| Formula | Symmetry | Method | Hole mass [m₀] |
|---|---|---|---|
| C9H14O6 | P21, monoclinic | ML-DFT-r2SCAN | 12 |